{"compound": "orthorhombic La2Ir3AuSb4", "space_group": "Pmmn", "method": "ML-r²SCAN", "plasma frequency [eV]": 3.49}
{"compound": "tetragonal Mg5Ag3Pt12W", "space_group": "P4/mmm", "method": "ML-r²SCAN", "plasma frequency [eV]": 4.26}
{"compound": "orthorhombic YFe3Lu2", "space_group": "Cmmm", "method": "ML-r²SCAN", "plasma frequency [eV]": 3.33}
{"compound": "triclinic Ca6Zr2Ta2GaSi3B6", "space_group": "P1", "method": "ML-r²SCAN", "plasma frequency [eV]": 2.52}
{"compound": "cubic Te6MoPt4Se", "space_group": "I-43m", "method": "ML-r2SCAN+rVV10", "plasma frequency [eV]": 1.28}
{"compound": "Ti2TaPd3", "space_group": "Cmmm", "method": "ML-r²SCAN", "plasma frequency [eV]": 4.66}
{"compound": "orthorhombic Mg4Sc6Ge2Bi2As3", "space_group": "Cmcm", "method": "ML-r²SCAN", "plasma frequency [eV]": 1.97}
{"compound": "tetragonal AlMn3", "space_group": "P4/mmm", "method": "ML-r²SCAN", "plasma frequency [eV]": 3.66}
{"compound": "orthorhombic Sc2Ni3Zn4", "space_group": "Fmmm", "method": "ML-r²SCAN", "plasma frequency [eV]": 3.85}
{"compound": "cubic MgAuCuIn", "space_group": "F-43m", "method": "ML-r²SCAN", "plasma frequency [eV]": 7.98}
{"compound": "SrFe3Ge2", "space_group": "P63/mmc", "method": "ML-r²SCAN", "plasma frequency [eV]": 4.35}
{"compound": "tetragonal HfIn", "space_group": "P4/mmm", "method": "ML-r²SCAN", "plasma frequency [eV]": 5.32}
{"compound": "cubic YV2Ga24Co3", "space_group": "Fd-3m", "method": "ML-r²SCAN", "plasma frequency [eV]": 2.40}
{"compound": "hexagonal LaWAl", "space_group": "P63/mmc", "method": "ML-r²SCAN", "plasma frequency [eV]": 3.39}
{"compound": "CaCuZnAl", "space_group": "F-43m", "method": "ML-r²SCAN", "plasma frequency [eV]": 6.04}
{"compound": "tetragonal ScNi2B2C", "space_group": "P4/mmm", "method": "ML-r²SCAN", "plasma frequency [eV]": 4.78}
{"compound": "monoclinic La2Y2ZrSiO", "space_group": "C2/m", "method": "ML-r²SCAN", "plasma frequency [eV]": 2.21}
{"compound": "rhombohedral Ba2CoIr3O12", "space_group": "R-3m", "method": "ML-r²SCAN", "plasma frequency [eV]": 1.31}
{"compound": "tetragonal Ti2Ni2Si", "space_group": "P4/mbm", "method": "ML-r²SCAN", "plasma frequency [eV]": 3.30}
{"compound": "monoclinic Cu3Ni4Bi15Pt3", "space_group": "Cm", "method": "ML-r²SCAN", "plasma frequency [eV]": 3.58}
{"compound": "W3Mg5", "space_group": "Cmmm", "method": "ML-r²SCAN", "plasma frequency [eV]": 3.94}
{"compound": "Sc4Ge5Si2", "space_group": "P2/m", "method": "ML-r²SCAN", "plasma frequency [eV]": 3.77}
{"compound": "Y6Hf6Al2InRu2", "space_group": "Immm", "method": "ML-r²SCAN", "plasma frequency [eV]": 2.07}
{"compound": "monoclinic Fe8AgBi2", "space_group": "C2/m", "method": "ML-r²SCAN", "plasma frequency [eV]": 3.95}
{"compound": "tetragonal Ti6CoCu", "space_group": "I4/mmm", "method": "ML-r²SCAN", "plasma frequency [eV]": 2.59}
{"compound": "tetragonal La3TiIn12", "space_group": "P4/mmm", "method": "ML-r²SCAN", "plasma frequency [eV]": 4.23}
{"compound": "orthorhombic SrMg10Ag2", "space_group": "Cmmm", "method": "ML-r²SCAN", "plasma frequency [eV]": 5.00}
{"compound": "tetragonal Sc2CuRh3Ge4", "space_group": "P-4m2", "method": "ML-r²SCAN", "plasma frequency [eV]": 4.38}
{"compound": "GaCu5Au4", "space_group": "P4/mmm", "method": "ML-r²SCAN", "plasma frequency [eV]": 7.54}
{"compound": "hexagonal TbAgSn", "space_group": "P63mc", "method": "ML-r²SCAN", "plasma frequency [eV]": 1.92}
{"compound": "trigonal Zr12Ta3B3PCN12", "space_group": "P31m", "method": "ML-r²SCAN", "plasma frequency [eV]": 3.54}
{"compound": "hexagonal Y8S", "space_group": "P-62m", "method": "ML-r²SCAN", "plasma frequency [eV]": 1.61}